Machine-learning estimates, not calculations

3C-silicon carbide, nearest-neighbor S_C–Na_i pair
functional: ML-HSE06
pairing energy (S_C (q = +2) + Na_i (q = +1) -> (S_C-Na_i) (q = +3), energy cost of separating the pair): -0.99 eV